Crystal; Space group; Functional; Result
Rb2WF7; C2/c; ML-r2SCAN+U; formation energy -2.97 eV/atom
Nb2GeB2(010) surface; Pmmn; ML-r²SCAN; surface energy 1.19 J/m2